# Output of a DFT surrogate

1. Ga2RuIn (space group #62), (301)-oriented surface: ML-GGA-PBEsol surface energy σ 1.30 J/m^2